Surrogate-model predictions

| compound | theory | remark | W_sep [J m-2] |
|---|---|---|---|
| Ni(111) (Fm-3m)/Hf2Ge(112) (I4/mcm) junction | ML-predicted r²SCAN+rVV10 | - | 3.9 |
| GdVO4(100) (I41/amd)/RbCl(110) (Fm-3m) junction | ML-predicted r²SCAN+rVV10 | - | 0.7 |
| BaSnF6(11-20) (R-3)/CsGeI3(11-20) (R3m) junction | ML-predicted r²SCAN+rVV10 | - | 0.2 |
| P63/mcm Zr5Al3C(10-10) on I4/mcm Ba3TiS5(001) | ML-predicted r²SCAN+rVV10 | this method failed a lab check: work of separation | 1.2 |